Within ML-r²SCAN, the (101) surface of Tm(SeO3)Cl (space group Pnma) (from the bulk band edges) (remark: 4f levels left out) is found to have an IP of 8.1 eV.

The (101̄1) surface of La₂O₂(TiN₂) (space group P3̄m1) was studied in ML-r²SCAN, where its IP equals 3.8 eV.